Learned estimates of DFT results for possibly hypothetical materials (not first-principles results):

| formula | symmetry | system | method | remark | result |
|---|---|---|---|---|---|
| Br6NbV | Pm, no. 6 | - | ML-r2SCAN+rVV10 | - | bulk elastic modulus 17.6 GPa |
| Co2OsP3Ti3 | Pnma, no. 62 | - | ML-r2SCAN+rVV10 | - | ΔE_f -1.10 eV per atom |
| amorphous Ni65Mg18Ti17 oxide | - | - | ML-r2SCAN with HSE06's shift | a learned potential made the glass; this method failed a lab check | predicted Tauc gap energy E_T 4.11 eV |
| CrPd27Si26 | Pm-3m, no. 221 | - | ML-r2SCAN | - | predicted energy gap 0.00 eV |
| I41/amd Zr9S2(110)/I-4 ZnAl2Te4(100) Schottky contact | - | - | ML-r2SCAN+rVV10 with HSE06 band edges | this method failed a lab check | electron barrier height 1.14 eV |
| F4Fr2O2Ta | C2, no. 5 | - | ML-r2SCAN | - | m_h* 17.3 mₑ |
| amorphous Ga33Se41Te26 | - | - | ML-r2SCAN+rVV10 | a learned potential made the glass | ρ 4.98 g cm⁻³ |
| BeCd3Te4 | I-42m, no. 121 | (102) facet, from the bulk band edges | ML-HSE06 | - | VBM depth below vacuum 5.72 eV |
| Mg3SiPN5 | P21/c | - | ML-r2SCAN | without LO-TO splitting | ω_max(Γ) 1100 cm^-1 |
| BaNi2Si | P63/mmc | - | ML-r2SCAN, quasi-harmonic to first order | - | direction-averaged linear expansion coefficient α_L(300 K) computed with the r2SCAN functional 11.8 ppm/°C |
| ordered FeTe0.5Se0.3S0.2 | P312, no. 149 | neutral vacancy on the Fe sublattice (V(Fe)), Fe-rich regime | ML-r2SCAN+rVV10 | - | energy of formation 0.00 eV |
| Tc in the Pt matrix (T = 750 K) | - | - | ML-r2SCAN | - | ΔG_seg at grain boundaries 0.02 eV |